{"compound": "F in the Co matrix (T = 550 K)", "method": "ML-r2SCAN", "free energy of segregation to grain boundaries [eV]": -1.30}